formula; space group; case; theory; remark; result
monoclinic Cr₁₂O₁₇; C2; -; ML-r²SCAN+U; without LO-TO splitting; maximum zone-center phonon frequency (no LO-TO splitting) 686 1/cm
film of rhombohedral B₆As(011̄2) on ferroelectric orthorhombic ZrO₂(100); -; -; ML-r²SCAN+rVV10 with HSE06 band edges; -; valence band offset ΔE_v (positive if lower in ZrO₂) 2.61 eV
amorphous Fe40Co55B5; -; -; ML-r2SCAN; a learned potential made the glass; ΔE_f 0.06 eV/atom
MoMg2; Cmcm; neutral Mo vacancy, Mo-rich; ML-r2SCAN; -; defect formation energy 1.82 eV